These calculated values have been blurred a little, so none is exact.

If you need the solute energy within In0.5Al0.5P referenced to that within In0.5Ga0.5P for an interstitial chlorine atom at the interface of In0.5Al0.5P grown on (001)-oriented In0.5Ga0.5P (1.55×10¹⁴ cm⁻²), approximate HSE06 hybrid DFT gives about -0.1 eV.
The approximate PBE0 result for the E(0/+) - E_VBM of Ge_Zr-Y_Zr in m-zirconium oxide (remark: the host may rearrange around Ge_Zr–Y_Zr(+1)) is about 1.02 eV.
Note that the approximate PBE0 metastable E(-/0) - E_VBM for Zr vacancy in ZrSiO4 (I41/amd) (remark: the host may rearrange around v_Zr(0)) is 1.6 eV.
The approximate HSE06 hybrid DFT prediction for the E(solute at interface) − E(solute in bulk InP) of Al- or In-site Fe at the In0.5Al0.5As-on-InP(001) interface (1.43×10¹⁴ cm⁻²) is about 0.0 eV.
Entry for Ga for Si in the film (site 8, with 6 Ti and 2 Si as neighbours) at a contact of amorphous Ti0.50(Si,Ge)0.50 on Si0.5Ge0.5, sample 4: approximate r2SCAN (VASP, relaxed) electron Schottky barrier shift ΔφBn = about -0.1 eV.
Turning to Cd on In's site next to Sn on In's site in zinc-blende InP (F-43m), the approximate r2SCAN meta-GGA relative energy of the most stable configuration found at 5.91 Å separation (q = 0, closest pair set to zero) amounts to 0.0 eV.
The approximate r2SCAN+rVV10 with HSE06 band edges value of the n-SBH for orthorhombic YGe3(010) on an orthorhombic ZnSb(100) substrate (remark: this method failed a lab check: a barrier's change between two metals on one substrate) is 0.7 eV.
In approximate r2SCAN meta-GGA, the ΔEm for 3D migration associated with Mn migration by the interstitial mechanism in Si (Fd-3m, diamond-cubic, charge 0, unpaired electrons: 3) (remark: The lowest form's or the saddle's largest moves, in the smaller cell and then in HSE06, add up to over 0.8 Å, so HSE06's value is less sure) is 0.24 eV.
If you need the metastable E(-/0) - E_VBM for Al_Zr-Al_Zr in monoclinic ordered Hf0.5Zr0.5O2 (No. 7, ordered alloy phase) (remark: the host may rearrange around Al_Zr–Al_Zr(0)), approximate r2SCAN meta-GGA gives 0.3 eV.
What does approximate HSE06 hybrid DFT give for the solute partitioning energy from silicon into Si0.75Ge0.25 of Sn in place of Ge or Si at the interface of Si0.75Ge0.25 on Si(110) (1.19×10¹⁴ per cm²) (remark: the alloy is an ordered stand-in)? about 0.00 eV.
Our approximate r2SCAN meta-GGA estimate of the strongest segregation energy for N solute in hcp Co at 700 K is about -0.33 eV.
